| Crystal | Theory | Remark | E_form [eV/atom] |
|---|---|---|---|
| Co49B38Si13 glass | ML-DFT-r2SCAN | a learned potential made the glass | -0.10 |